Formula, Space group, System, Functional, Remark, Result
Mn3V2Zn2Cd2Co2O18, I4mm, -, ML-hybrid DFT (HSE06), -, predicted energy gap 2.44 eV
AsGe3Pd3V, P63/mmc, (0001) surface, ML-DFT (r2SCAN), -, γ_surf 1.00 J/m²
GeSbS glass (atomic ratio Ge:Sb:S = 34:27:39), -, -, ML-r²SCAN+D3, a learned potential made the glass, predicted E_g (without band tails) 1.28 eV
C34H24Cl2O6, P-1, -, ML-r²SCAN+rVV10, -, shear modulus 5.4 GPa
amorphous Si59Sc33Ti8 oxynitride with 19% N, -, -, an ML model of a learned potential, -, ρ 2.94 g/cm3
As3KO12Th2, C2/c, -, ML-hybrid DFT (HSE06), -, ε_∞ 3.23
YNiBi(110) [F-43m]/Li2AgSb(110) [F-43m] interface, -, -, ML-r²SCAN+rVV10 with HSE06 band edges, -, valence band lineup (YNiBi measured from Li2AgSb) -0.19 eV
Fe3Nb2Sn, P63/mmc, (10-10) surface, ML-DFT (r2SCAN), -, γ_surf 1.98 J/m²
Ca5OSe4, P3m1, -, ML-G0W0 with spin-orbit coupling, -, predicted energy gap 3.85 eV
"Sn–Zr–Ge–O glass (27.7 at.% Sn, 3.7 at.% Zr, 2 at.% Ge and 66.7 at.% O)", -, -, ML-r²SCAN with HSE06's shift, a learned potential made the glass; this method failed a lab check, predicted Tauc bandgap E_g 2.62 eV
In0.0625Al0.125Ga0.8125N/Mg0.25Cd0.0625Zn0.6875O on ZnO(10−10), -, -, ML-HSE06 with spin–orbit coupling, this method failed a lab check, conduction band lineup (Mg0.25Cd0.0625Zn0.6875O measured from In0.0625Al0.125Ga0.8125N) -0.13 eV
NaO8Ta3, I41/amd, -, ML-DFT (r2SCAN), -, conduction-band effective mass 0.75 mₑ
CsP4Rb3Zn4, P63/mmc, -, ML-DFT (r2SCAN), -, electronic contribution to the dielectric constant from r2SCAN 6.98
La5Si3/β-Ga2O3(010) interface, -, -, ML-DFT (r2SCAN), -, interfacial energy -2.23 J/m²
LaCr3, Cmcm, (150) surface, ML-DFT (r2SCAN), -, vacuum work function 3.05 eV
BaLuSbS3, Cc, -, ML-DFT (r2SCAN), -, conduction-band effective mass 0.43 mₑ